Estimates for ideal, clean interfaces

Within ML-predicted r²SCAN+rVV10, the CeO₂ (111) (Fm3̄m)/RbO (011) (Immm) interface is found to have a work of separation of 0.44 J/m². P21/c LaTaO4(001) on P63/mmc WS2(0001) was studied in ML-predicted r²SCAN+rVV10, where its work of separation equals 0.41 J/m².